Machine-learning estimates for known or invented materials (not calculations).

At the ML-r2SCAN level, In$_{5}$As$_{3}$S$_{3}$ in Pmm2, #25 shows an electronic dielectric permittivity ε$_{el}$ (r2SCAN meta-GGA) of 8.

At the ML-r²SCAN+rVV10 with HSE06 band edges level, an AlP(110)/CsS(101) junction shows a valence band offset ΔE$_{v}$ (positive if lower in CsS) of -0.2 eV.